SrTiO3/NaTa0.5Sb0.5O3 on LaAl0.5Ga0.5O3(001) | an ML model of a dielectric-dependent hybrid + SOC (remark: this method failed a lab check) | conduction band step from the first layer to the second layer: 1.03 eV
interface of LaGa₀.₂₅Y₀.₇₅O₃ with LaScO₃, pseudomorphic on LaAl₀.₇₅Sc₀.₂₅O₃(001) | an ML model of a dielectric-dependent hybrid + SOC (remark: this method failed a lab check) | conduction band step from the first layer to the second layer: -0.26 eV
interface of LaGa₀.₅Lu₀.₅O₃ with La₀.₅Y₀.₅ScO₃, pseudomorphic on SrTiO₃(001) | an ML model of a dielectric-dependent hybrid + SOC (remark: this method failed a lab check) | conduction band step from the first layer to the second layer: -0.51 eV
interface of β-Al₀.₅In₀.₅GaO₃ with β-Al₀.₂₅In₀.₅Ga₁.₂₅O₃, pseudomorphic on β-Al₀.₅Ga₁.₅O₃(010) | an ML model of a dielectric-dependent hybrid + SOC (remark: this method failed a lab check) | conduction band step from the first layer to the second layer: -0.19 eV
Sr0.5Pb0.5TiO3/K0.5Na0.5NbO3 on SrSn0.5Ti0.5O3(001) | an ML model of a dielectric-dependent hybrid + SOC (remark: this method failed a lab check) | conduction band step from the first layer to the second layer: -0.48 eV
interface of Ca₀.₅Pb₀.₅SnO₃ with Sr₀.₅Pb₀.₅Sn₀.₅Ti₀.₅O₃, pseudomorphic on KTa₀.₅Nb₀.₅O₃(001) | an ML model of a dielectric-dependent hybrid + SOC (remark: this method failed a lab check) | conduction band step from the first layer to the second layer: 0.46 eV
interface of SrHfO₃ with BiLuO₃, pseudomorphic on LaScO₃(001) | an ML model of a dielectric-dependent hybrid + SOC (remark: this method failed a lab check) | conduction band step from the first layer to the second layer: -1.36 eV
β-AlGaO3/β-Al1.5In0.5O3 on β-Ga2O3(−201) | an ML model of a dielectric-dependent hybrid + SOC (remark: this method failed a lab check) | conduction band step from the first layer to the second layer: 0.17 eV
β-Al0.25In0.5Ga1.25O3/β-Al1.25In0.25Ga0.5O3 on β-Ga2O3(001) | an ML model of a dielectric-dependent hybrid + SOC (remark: this method failed a lab check) | conduction band step from the first layer to the second layer: 0.85 eV
interface of β-Al₀.₅In₀.₂₅Ga₁.₂₅O₃ with β-(Al₀.₃₇₅Ga₀.₆₂₅)₂O₃, pseudomorphic on β-Al₁.₅Ga₀.₅O₃(001) | an ML model of a dielectric-dependent hybrid + SOC (remark: this method failed a lab check) | conduction band step from the first layer to the second layer: 0.59 eV
β-AlGaO3/β-In0.25Ga1.75O3 on β-Al0.25Ga1.75O3(001) | an ML model of a dielectric-dependent hybrid + SOC (remark: this method failed a lab check) | conduction band step from the first layer to the second layer: -1.11 eV
interface of Na₀.₅Ag₀.₅Ta₀.₅Nb₀.₅O₃ with PbTiO₃, pseudomorphic on YGaO₃(001) | an ML model of a dielectric-dependent hybrid + SOC (remark: this method failed a lab check) | conduction band step from the first layer to the second layer: 0.09 eV
interface of β-(In₀.₂₅Ga₀.₇₅)₂O₃ with β-Ga₂O₃, pseudomorphic on β-Ga₂O₃(010) | an ML model of a dielectric-dependent hybrid + SOC (remark: this method failed a lab check) | conduction band step from the first layer to the second layer: 0.50 eV
PbSnO3/KNbO3 on Ba0.5Ca0.5HfO3(001) | an ML model of a dielectric-dependent hybrid + SOC (remark: this method failed a lab check) | conduction band step from the first layer to the second layer: -0.54 eV
β-Al0.75Ga1.25O3/β-AlGaO3 on β-Al0.25In0.25Ga1.5O3(010) | an ML model of a dielectric-dependent hybrid + SOC (remark: this method failed a lab check) | conduction band step from the first layer to the second layer: 0.30 eV
interface of BaHf₀.₇₅Ti₀.₂₅O₃ with La₀.₅Bi₀.₅ScO₃, pseudomorphic on Ba₀.₅Ca₀.₅Hf₀.₂₅Sn₀.₇₅O₃(001) | an ML model of a dielectric-dependent hybrid + SOC (remark: this method failed a lab check) | conduction band step from the first layer to the second layer: 0.40 eV
interface of β-Al₀.₇₅In₀.₅Ga₀.₇₅O₃ with β-Al₁.₅In₀.₂₅Ga₀.₂₅O₃, pseudomorphic on β-Ga₂O₃(010) | an ML model of a dielectric-dependent hybrid + SOC (remark: this method failed a lab check) | conduction band step from the first layer to the second layer: 1.03 eV
interface of β-(Al₀.₁₂₅Ga₀.₈₇₅)₂O₃ with β-Al₁.₂₅In₀.₂₅Ga₀.₅O₃, pseudomorphic on β-AlGaO₃(010) | an ML model of a dielectric-dependent hybrid + SOC (remark: this method failed a lab check) | conduction band step from the first layer to the second layer: 0.48 eV
interface of β-AlGaO₃ with β-(Al₀.₇₅Ga₀.₂₅)₂O₃, pseudomorphic on β-Ga₂O₃(2̄01) | an ML model of a dielectric-dependent hybrid + SOC (remark: this method failed a lab check) | conduction band step from the first layer to the second layer: 0.38 eV
interface of AgNbO₃ with Ba₀.₅Ca₀.₅Zr₀.₂₅Hf₀.₇₅O₃, pseudomorphic on Sr₀.₅Pb₀.₅Zr₀.₇₅Sn₀.₂₅O₃(001) | an ML model of a dielectric-dependent hybrid + SOC (remark: this method failed a lab check) | conduction band step from the first layer to the second layer: 2.52 eV
interface of BiScO₃ with BiInO₃, pseudomorphic on BiScO₃(001) | an ML model of a dielectric-dependent hybrid + SOC (remark: this method failed a lab check) | conduction band step from the first layer to the second layer: 0.09 eV
interface of K₀.₅Na₀.₅TaO₃ with YScO₃, pseudomorphic on SrTiO₃(001) | an ML model of a dielectric-dependent hybrid + SOC (remark: this method failed a lab check) | conduction band step from the first layer to the second layer: 3.02 eV
β-Al0.25In0.5Ga1.25O3/β-AlIn0.5Ga0.5O3 on β-Al1.25In0.5Ga0.25O3(001) | an ML model of a dielectric-dependent hybrid + SOC (remark: this method failed a lab check) | conduction band step from the first layer to the second layer: 0.30 eV
interface of CaTiO₃ with Ba₀.₅Pb₀.₅SnO₃, pseudomorphic on LaGaO₃(001) | an ML model of a dielectric-dependent hybrid + SOC (remark: this method failed a lab check) | conduction band step from the first layer to the second layer: -0.50 eV